Machine-learning estimates, not calculations

compound  method  remark  result
Fm-3m TiC(100) on P63/mmc Co(0001)  ML-r2SCAN+rVV10  -  separation work 3.56 J m-2
P63/mmc molybdenum diselenide (0001) on a R-3m antimony telluride (0001) substrate  ML-r2SCAN+rVV10  -  separation work 0.28 J m-2
platinum (001) on a lithium niobate-type lithium tantalate (11−20) substrate  ML-r2SCAN+rVV10  this method failed a lab check: a work of adhesion's change between two substrates  ideal work of separation (W_sep) 1.22 J m-2
P6/mmm magnesium diboride (10-11) on a P4/nmm NaMgAs (101) substrate  ML-r2SCAN+rVV10  this method failed a lab check: work of separation  separation work 0.81 J m-2
Pnma lanthanum lutetium oxide (001) on a P4/nmm lanthanum oxyfluoride (100) substrate  ML-r2SCAN+rVV10  -  separation work 1.3 J m-2
Pnma strontium zirconate (010) on a F-43m zinc selenide (100) substrate  ML-r2SCAN+rVV10  -  separation work 1.2 J m-2
Pm-3n V3Sb (110) on a Pbcn dimolybdenum carbide (010) substrate  ML-r2SCAN+rVV10  -  separation work 6.09 J m-2
RuAl(110) on ScPO4(100) (zircon structure)  ML-r2SCAN+rVV10  this method failed a lab check: a work of adhesion's change between two substrates  ideal work of separation (W_sep) 0.68 J m-2
Fd-3m NdPt2 (111) on a P4/mmm CoPt (001) substrate  ML-r2SCAN+rVV10  -  separation work 4.24 J m-2
Fdd2 Y3Ge5 (011) on a Fd-3m cobalt(II,III) oxide (100) substrate  ML-r2SCAN+rVV10  this method failed a lab check: work of separation  separation work 3.86 J m-2
Fm-3m rubidium iodide (100) on a Fm-3m magnesium sulfide (100) substrate  ML-r2SCAN+rVV10  -  separation work 0.28 J m-2
C2/m tantalum diarsenide (10-1) on an Im-3m niobium (110) substrate  ML-r2SCAN+rVV10  -  separation work 3.04 J m-2